Estimates, from a fitted model

For each compound: ML-estimated refractive index; ML-estimated bandgap [eV]; ML-estimated bulk modulus B [GPa]; ML-estimated static permittivity
EuO0.85S0.15, 2.22 1.18 95 23.7
K₂RbZnBr₅, 1.63 5.27 12.3 5.7
Ti₀.₉₄Si₀.₀₆ZrF₆, 1.46 2.43 54 5.6
MnCBr₃, 1.97 3.85 19.7 6.2
Mg₀.₈₄Ca₀.₂₁Mn₀.₀₁Ge₀.₉₆H₆O₆ (P4₂/n), 1.59 5.58 54 7.1
Rb₁₁NaPb₃AuCl₂₁, 1.66 2.26 15.2 8.3
Hf(AsO₄)F, 1.71 5.50 84 9.9
La₄CdSeBr₁₁, 2.07 3.62 29.8 11.9